Machine-learning estimates, not calculations

When the Co(0001)/Sc-terminated ScB2(11−21) interface is calculated with ML-r2SCAN+rVV10 (remark: this method has passed no lab check, and failed one on pairs that react), the work of separation is 2.76 J/m².